According to ML-r²SCAN+rVV10, LaZrSrON glass (23 at.% La, 12.5 at.% Zr, 3.5 at.% Sr, 57.4 at.% O and 3.7 at.% N) (remark: a learned potential made the glass) has a Young's modulus (Y) of 87 GPa.

According to ML-r²SCAN+rVV10, LuZrON glass (21.7 at.% Lu, 20.1 at.% Zr, 29.1 at.% O and 29.1 at.% N) (remark: a learned potential made the glass) has a Young's modulus (Y) of 130 GPa.

According to ML-r²SCAN+rVV10, SiMgBON glass (28.1 at.% Si, 6.5 at.% Mg, 3.4 at.% B, 50.2 at.% O and 11.8 at.% N) (remark: a learned potential made the glass) has a Young's modulus (Y) of 94 GPa.

According to ML-r²SCAN+rVV10, germanium tantalum lead lanthanum oxide glass (Ta/(Ge+Ta+Pb+La) = 0.28, Pb/(Ge+Ta+Pb+La) = 0.12, La/(Ge+Ta+Pb+La) = 0.08) (remark: a learned potential made the glass) has a Young's modulus (Y) of 62 GPa.

According to ML-r²SCAN+rVV10, amorphous Si64Ta18B18 oxynitride with 42% N (remark: a learned potential made the glass) has a Young's modulus (Y) of 118 GPa.

According to ML-r²SCAN+rVV10, titanium aluminum hafnium zirconium oxide glass (Al/(Ti+Al+Hf+Zr) = 0.32, Hf/(Ti+Al+Hf+Zr) = 0.18, Zr/(Ti+Al+Hf+Zr) = 0.1) (remark: a learned potential made the glass) has a Young's modulus (Y) of 141 GPa.

According to ML-r²SCAN+rVV10, Se-Te-Ge glass (30 at.% Te and 26 at.% Ge, balance Se) (remark: a learned potential made the glass) has a Young's modulus (Y) of 16.5 GPa.

At the ML-r²SCAN+rVV10 level, tungsten zinc oxide glass (Zn/(W+Zn) = 0.4) (remark: a learned potential made the glass) shows a Young's modulus (Y) of 45.2 GPa.

According to ML-r²SCAN+rVV10, amorphous Al57La43 oxide (remark: a learned potential made the glass) has a Young's modulus (Y) of 97 GPa.

At the ML-r²SCAN+rVV10 level, Sn-Hf-Zr-O glass (cation ratio Sn:Hf:Zr = 59:31:10) (remark: a learned potential made the glass) shows a Young's modulus (Y) of 134 GPa.

At the ML-r²SCAN+rVV10 level, amorphous Lu43Ta30Al14Te13 oxide (remark: a learned potential made the glass) shows a Young's modulus (Y) of 99 GPa.

At the ML-r²SCAN+rVV10 level, AlSiON glass (27.1 at.% Al, 15.9 at.% Si, 25.6 at.% O and 31.3 at.% N) (remark: a learned potential made the glass) shows a Young's modulus (Y) of 196 GPa.